# A fitted model's guesses (not first-principles results)

Formula; Space group; Case; Method; Ionization potential [eV]
AsBa3S9Sc; P-6c2, hexagonal; (11-20) face, from the bulk band edges; ML-HSE06; 4.8
Br6PbSr; Fm-3m, cubic; (100) face, from the bulk band edges; ML-HSE06; 7.7